Learned estimates of DFT results for known or invented materials.

When amorphous Si72Al28 oxide is calculated with ML-r2SCAN (remark: a learned potential made the glass), the static relative permittivity is 4.54.

We ran ML-r2SCAN+rVV10 with HSE06 band edges on K2HgO2(001) covered by MnIr(110) (remark: this method failed a lab check) and found that its n-type Schottky barrier height is 1.65 eV.

When silicon zirconium oxynitride glass (Zr/(Si+Zr) = 0.38, N/(N+O) = 0.5) is calculated with ML-r2SCAN+rVV10 (remark: a learned potential made the glass), the energy of formation is -2.19 eV atom⁻¹.

When InTlF6 (No. 1) is calculated with ML-r2SCAN, the modulus of elasticity in shear is 22.2 GPa.

We ran ML-r2SCAN with HSE06 band edges on ScPd in contact with InP(110) (remark: this method failed a lab check) and found that its n-type Schottky barrier height is 0.16 eV.

When NaI(100) deposited on CsS(010), coincidence cell 2 is calculated with ML-r2SCAN+rVV10 (remark: this method failed a lab check), the work of separation is 0.26 J m-2.

We ran ML-r2SCAN on the (101) facet of Hg2SiSe4 (No. 121) and found that its specific surface energy is 0.21 J m-2.

When potassium tetrabromozincate (No. 4) is calculated with ML-r2SCAN+rVV10, the bulk modulus B is 14.4 GPa.

When Zn4MnHf5 (No. 143) is calculated with ML-r2SCAN, the bulk modulus B is 118 GPa.

We ran ML-PBEsol with spin–orbit coupling on GaV2Ge2 (No. 64) and found that its ρ(300 K) is 62 μΩ·cm.

When amorphous Fe52P23Si18La7 is calculated with ML-r2SCAN (remark: a learned potential made the glass), the energy of formation is -0.27 eV atom⁻¹.

When Ge0.39B0.32Si0.29O1.84 glass is calculated with ML-r2SCAN with HSE06's shift (remark: a learned potential made the glass; this method failed a lab check), the predicted optical band gap Eg from the Tauc plot is 5.86 eV.

When CoSO3·5H2O (No. 1) is calculated with ML-r2SCAN+rVV10, the modulus of elasticity in shear is 14.9 GPa.

We ran ML-r2SCAN+rVV10 on amorphous Cr66H34 at 1.885 g/cm³ (remark: a learned potential made the glass) and found that its energy of formation is 0.34 eV atom⁻¹.

When monolayer PtTe2 on As(0001) is calculated with ML-r2SCAN+rVV10, the rigid work of separation is 0.30 J m-2.

When Si0.39B0.34Y0.22P0.05O1.75 glass is calculated with ML-r2SCAN (remark: a learned potential made the glass), the static relative permittivity is 6.55.